The numbers that follow are not calculations or measurements: all are machine-learned estimates of what the specified method would give. Some random noise has been added.

For a system consisting of one Cr atom in an interstitial position at the interface that Si(111) forms with YCu2 (remark: an idealized interface), the estimated r2SCAN segregation energy (dopant energy at the best interface site minus that inside the semiconductor) is -1.4 eV.
[estimated HSE06] The neutral-state binding energy for the Cu interstitial adjacent to substitutional Re on the Ge site in SiGe is about 1.7 eV.
The estimated HSE06 prediction for the neutral-interstitial binding energy of the defect in Si (Fd-3m) made by adding the Ti_i defect to a dopant-vacancy complex of composition C2V is 4.07 eV.
For reference, the estimated r2SCAN+rVV10 interfacial work of separation for a film of Tl(0001) on ZrC(001) (rock salt structure) with 13.2 atoms/nm² of F at the interface (remark: this method has passed no lab check, and failed one on pairs that react) is about 1.23 J/m2.
Here the trap binding energy (last interstitial only, all species neutral, positive if trapped) for H at an interstitial site trapped by the dopant-decorated vacancy AsV in Ge (Fd-3m) is given by estimated HSE06 as 1.9 eV.
Result for Sn(100) bonded to ZnWO4(010) (wolframite structure) with 1.2e15 atoms/cm² of O in between (remark: this method failed a lab check: a work of adhesion's change between two substrates), estimated r2SCAN+rVV10 level, impurity-modified work of separation: about 0.4 J/m2.
The relaxed work of separation (cost per unit area of detaching the film, with the impurity on the more favourable face) that estimated r2SCAN+rVV10 assigns to a layer of Sr(111) on a substrate of TiAl-ended Ti3AlC(001) (antiperovskite structure) with S at an areal density of 4.3 nm^-2 sandwiched between them (remark: this method has passed no lab check, and failed one on pairs that react) is about 1.1 J/m².
With exchange and correlation described by estimated r2SCAN, the segregation energy for the Sn_Si substitutional defect at the interface of amorphous Zr0.6Tm0.4O1.54N0.17 on Si(001) (remark: an idealized interface; a learned potential made the glass) is -0.4 eV.
Method: estimated HSE06; property: incremental binding energy (separate cluster and interstitial minus the combined complex, all neutral); structure: the defect in Si made by adding an extra C atom between lattice sites to the Zn2V complex; value: 4.6 eV.
For reference, the estimated HSE06 defect-defect binding energy for Bi on a host lattice site as a nearest neighbour of the Na_i defect in Si (Fd-3m) (remark: all defects neutral) is about 0.07 eV.
The estimated r2SCAN+rVV10 result for the work of separation (relaxed, with the impurity staying on whichever surface gives the lower energy) of a film of Ru(0001) on ZrC(110) (rock salt structure) with Cr at an areal density of 9.6 nm^-2 at the interface (remark: this method has passed no lab check, and failed one on pairs that react) is 5.03 J/m2.
